Estimates for ideal, clean interfaces

compound	method	remark	result
Co<sub>2</sub>MnSi(110) (Fm-3m)/Ag<sub>2</sub>GeS<sub>3</sub>(100) (Cmc2<sub>1</sub>) junction	ML-estimated r2SCAN+rVV10	this method failed a lab check: work of separation	work of interfacial separation 1.61 J m⁻²
Fddd TiGe2(010) on I4/mcm Nb5Ge3(110)	ML-estimated r2SCAN+rVV10	-	work of interfacial separation 3.3 J m⁻²
Cr(110)/InTaO<sub>4</sub>(−111) (wolframite structure)	ML-estimated r2SCAN+rVV10	this method failed a lab check: a work of adhesion's change between two substrates	work of separation (WoS) 2.37 J m⁻²
MoO<sub>2</sub>(100) (P4<sub>2</sub>/mnm)/Ta<sub>5</sub>Ge<sub>3</sub>(101) (I4/mcm) junction	ML-estimated r2SCAN+rVV10	-	work of interfacial separation 3.14 J m⁻²
LuIr<sub>2</sub>(100) (Fd-3m)/GaN(11-20) (P6<sub>3</sub>mc) junction	ML-estimated r2SCAN+rVV10	this method failed a lab check: work of separation	work of interfacial separation 2.79 J m⁻²
Ta<sub>3</sub>N<sub>5</sub>(001) (Cmcm)/ScNiBi(110) (F-43m) junction	ML-estimated r2SCAN+rVV10	-	work of interfacial separation 1.85 J m⁻²
PtSi(100) (Pnma)/Ag<sub>2</sub>SeO<sub>4</sub>(001) (Fddd) junction	ML-estimated r2SCAN+rVV10	this method failed a lab check: work of separation	work of interfacial separation 2 J m⁻²
Ti(0001) on C(110) (diamond structure)	ML-estimated r2SCAN+rVV10	this method failed its lab check	work of separation (WoS) 6.44 J m⁻²
KH(100) (Fm-3m)/Mg<sub>2</sub>NF(001) (I4<sub>1</sub>/amd) junction	ML-estimated r2SCAN+rVV10	-	work of interfacial separation 0.81 J m⁻²
NiAs(10-10) (P6<sub>3</sub>/mmc)/Ta(110) (Im-3m) junction	ML-estimated r2SCAN+rVV10	-	work of interfacial separation 3.45 J m⁻²
In(001) (I4/mmm)/CdSe(110) (F-43m) junction	ML-estimated r2SCAN+rVV10	this method failed a lab check: work of separation	work of interfacial separation 0.52 J m⁻²
TaC(100) (Fm-3m)/CuAu(001) (P4/mmm) junction	ML-estimated r2SCAN+rVV10	-	work of interfacial separation 2.95 J m⁻²
In(001) (I4/mmm)/Ba<sub>2</sub>ZnBi<sub>2</sub>(010) (Ibam) junction	ML-estimated r2SCAN+rVV10	this method failed a lab check: work of separation	work of interfacial separation 0.8 J m⁻²
Ce(001)/MoN(10−10) (δ-MoN structure)	ML-estimated r2SCAN+rVV10	this method has passed no lab check, and failed one on pairs that react	work of separation (WoS) 3.17 J m⁻²
AgMg(110) on BaO-ended BaTiO3(001) (cubic perovskite structure)	ML-estimated r2SCAN+rVV10	this method failed a lab check: a work of adhesion's change between two substrates	work of separation (WoS) 0.57 J m⁻²
YB<sub>4</sub>(100) (P4/mbm)/Al<sub>2</sub>O<sub>3</sub>(0001) (R-3c) junction	ML-estimated r2SCAN+rVV10	this method failed a lab check: work of separation	work of interfacial separation 2.51 J m⁻²
Sr<sub>4</sub>P<sub>2</sub>O(001) (I4/mmm)/Ba<sub>2</sub>ZrO<sub>4</sub>(001) (I4/mmm) junction	ML-estimated r2SCAN+rVV10	-	work of interfacial separation 0.71 J m⁻²
Mo<sub>5</sub>Si<sub>3</sub>(100) (I4/mcm)/NbSi<sub>2</sub>(10-10) (P6<sub>2</sub>22) junction	ML-estimated r2SCAN+rVV10	-	work of interfacial separation 4.26 J m⁻²
AuZn(100) (Pm-3m)/In<sub>2</sub>Ge<sub>2</sub>O<sub>7</sub>(110) (C2/m) junction	ML-estimated r2SCAN+rVV10	this method failed a lab check: work of separation	work of interfacial separation 1.8 J m⁻²
Fd-3m C(111) on Imma Ca3GeO(011)	ML-estimated r2SCAN+rVV10	-	work of interfacial separation 3.34 J m⁻²
Ag(001) on WB(110) (α-MoB structure)	ML-estimated r2SCAN+rVV10	this method has passed no lab check, and failed one on pairs that react	work of separation (WoS) 2.18 J m⁻²
Fm-3m HoTe(100) on P63/mmc Ti3SiC2(10-12)	ML-estimated r2SCAN+rVV10	-	work of interfacial separation 1.57 J m⁻²
Fm-3m Pt(100) on Pm-3m SrTl(111)	ML-estimated r2SCAN+rVV10	-	work of interfacial separation 3.37 J m⁻²
Pm-3m Ti3InN(100) on Im-3m V(110)	ML-estimated r2SCAN+rVV10	-	work of interfacial separation 4.49 J m⁻²